Rough figures, taken from calculations and perturbed at random

ferroelectric orthorhombic hafnium dioxide, nearest-neighbor C(O)–Sr(Hf) pair / approximate HSE06 / ε(3−/4−) − Ev 3.72 eV
alpha-aluminium oxide, nearest-neighbor Ga(Al)–Ga(Al) pair / approximate HSE06 / ε(+/0) − Ev 0.46 eV
4H-carborundum (P63mc), nearest-neighbor V(C)–V(C) pair / approximate HSE06 / ε(0/−) − Ev 2.14 eV
ordered Hf0.5Zr0.5O2 (Pc), C(O) defect, ordered alloy phase / approximate HSE06 / ε(2+/2−) − Ev 2.83 eV